Estimates for ideal, clean interfaces

cubic LaSe (100) grown on fcc Al (100) / estimated r²SCAN+rVV10 / W$_{sep}$: 1.32 J/m²